| Compound | Space group | System | Method | Remark | Defect formation energy with EF halfway between the VBM and CBM [eV] |
|---|---|---|---|---|---|
| V₂Te₂Se₉ | P2₁/c, no. 14 | vanadium self-interstitial, defect formation energy minimized over growth conditions | ML-r2SCAN with HSE06 band edges | further charges may be stable | 1.36 |
| Sr₂CuGaO₃S | P4/nmm, no. 129 | Li atom occupying a Sr lattice site (LiSr), defect formation energy minimized over growth conditions | ML-r2SCAN with HSE06 band edges | further charges may be stable | 0.72 |
| Cu₂Al₄Si₅O₁₈ | Cccm, no. 66 | antisite Al on the Si sublattice (AlSi), defect formation energy minimized over growth conditions | ML-r2SCAN with HSE06 band edges | further charges may be stable | 1.05 |
| Rb₂AcSbTe₄ | P2/m, no. 10 | antisite Te on the Ac sublattice (TeAc), defect formation energy minimized over growth conditions | ML-r2SCAN+rVV10 with HSE06 band edges | further charges may be stable | 1.11 |